Values estimated by a neural network for possibly hypothetical materials (not simulated directly)

Cd(C4H4N2)(OCN)2 (space group #121) was studied in ML-r2SCAN meta-GGA, where its r2SCAN-calculated ε_inf equals 2.69.
Within ML-HSE06, on the structure from r2SCAN, PaCs2OBr5 (space group #2) is found to have a high-frequency relative permittivity of 2.94.
Cd3Zn8MgTe12 (space group #14) was studied in ML-r2SCAN meta-GGA, where its r2SCAN-calculated ε_inf equals 7.40.
Within ML-r2SCAN meta-GGA, ordered Mg0.5Hg0.5S (space group #59) is found to have a r2SCAN-calculated ε_inf of 6.20.
Mg2TeO (space group #33) was studied in ML-r2SCAN meta-GGA, where its r2SCAN-calculated ε_inf equals 4.65.
Within ML-HSE06 hybrid DFT, RbLa2CuS4 (space group Cmcm) is found to have a high-frequency relative permittivity of 5.24.
V2MgY6O24 (space group #15) was studied in ML-r2SCAN+U, where its high-frequency relative permittivity equals 3.62.
Within ML-HSE06 hybrid DFT, V2Mg2BaO8 (space group #2) is found to have a high-frequency relative permittivity of 3.24.
HfAgCsSe2S (space group #62) was studied in ML-r2SCAN meta-GGA, where its r2SCAN-calculated ε_inf equals 6.57.
Ga2NiO4 (space group #8) was studied in ML-r2SCAN+U and PBEsol+U, where its high-frequency relative permittivity equals 4.45.
Sn2K2O5 (space group #12) was studied in ML-r2SCAN0, where its high-frequency relative permittivity equals 2.92.
CuIn3VSc3O10 (space group #31) was studied in ML-r2SCANh, where its high-frequency relative permittivity equals 5.10.
CoP2Br4 (space group #12) was studied in ML-r2SCAN+U+rVV10 and HSE06, where its high-frequency relative permittivity equals 4.80.
Within ML-HSE06 hybrid DFT, FrTcO4 (space group I41/amd) is found to have a high-frequency relative permittivity of 2.59.
Ca2In2O5 (space group Ima2) was studied in ML-HSE06 hybrid DFT, where its high-frequency relative permittivity equals 3.63.
Within ML-r2SCAN meta-GGA, AuBa4Rb12I19 (space group #201) is found to have a r2SCAN-calculated ε_inf of 2.90.
Within ML-r2SCAN and r2SCAN+rVV10, BiSI (space group #62) is found to have a high-frequency relative permittivity of 8.7.
Within ML-r2SCAN meta-GGA, RbYTe2 (space group Fdd2) is found to have a high-frequency relative permittivity of 5.69.
Within ML-HSE06 hybrid DFT, CrInIrF6 (space group #5) is found to have a high-frequency relative permittivity of 2.77.
Within ML-HSE06, on the structure from r2SCANh, LaBaSbO5 (space group #19) is found to have a HSE06 electronic dielectric constant of 3.66.
In3CaSi2As3Se14 (space group #47) was studied in ML-r2SCAN meta-GGA, where its r2SCAN-calculated ε_inf equals 7.59.
Within ML-HSE06 hybrid DFT, SrYMnTaO6 (space group Pc) is found to have a high-frequency relative permittivity of 4.12.
Within ML-r2SCAN meta-GGA, BiGd3O4Cl4 (space group #38) is found to have a high-frequency relative permittivity of 4.33.
Within ML-HSE06 hybrid DFT, YCsO2 (space group #166) is found to have a high-frequency relative permittivity of 3.61.
Within ML-HSE06 hybrid DFT, NbTmO4 (space group #12) is found to have a high-frequency relative permittivity of 3.79.
Within ML-r2SCAN meta-GGA, GaZnCd2Si2Sb5S (space group #1) is found to have a r2SCAN-calculated ε_inf of 12.5.
SrSn(PO4)2 (space group C2/m) was studied in ML-HSE06 hybrid DFT, where its high-frequency relative permittivity equals 2.71.
ordered Al0.5In0.5F3 (space group #148) was studied in ML-r2SCAN+U and HSE06, where its high-frequency relative permittivity equals 2.05.
Be8Sb6Te8Se9 (space group #4) was studied in ML-r2SCAN and r2SCAN+rVV10, where its high-frequency relative permittivity equals 10.5.
InBr2Cl (space group C2) was studied in ML-r2SCAN meta-GGA, where its r2SCAN-calculated ε_inf equals 3.63.
MnSe2O6F2 (space group #147) was studied in ML-r2SCAN+U+rVV10 and HSE06, where its high-frequency relative permittivity equals 2.80.
W3V2O14 (space group #8) was studied in ML-r2SCAN meta-GGA, where its r2SCAN-calculated ε_inf equals 5.29.